Approximate values from a learned model for materials that may not exist

Ca$_{2}$GaPd$_{4}$Si$_{3}$ (space group P$\bar{4}$m2) / ML-r²SCAN / bulk modulus: 112 GPa
metallic silver(12$\bar{3}$2) surface (space group R$\bar{3}$m) / ML-r2SCAN+rVV10 / work function: 4.34 eV
trigonal TiSe$_{2}$(0001) with a hexagonal TiB$_{2}$(0001) overlayer / ML-r2SCAN+rVV10 (remark: this method failed a lab check) / work of separation: 2.69 J/m²
Al$_{4}$As$_{2}$Se$_{3}$ (space group P1) / ML-r2SCAN and r2SCAN+rVV10 / static dielectric constant: 9.0
Nb$_{4}$N$_{5}$ contact to Ge(111) / ML-r²SCAN / interface energy: 1.58 J/m²
Bi(0001)/CaCO$_{3}$(10$\bar{1}$4) stack / ML-r2SCAN+rVV10 with HSE06 band edges / electron barrier: 3.75 eV
CuPt$_{4}$W$_{2}$ (space group I4/mmm) / ML-r²SCAN / shear modulus: 114 GPa
Al$_{24}$Mn$_{12}$Sc$_{3}$Yb(0 0 1) surface (space group I4/mmm) / ML-r²SCAN / surface energy: 1.64 J/m²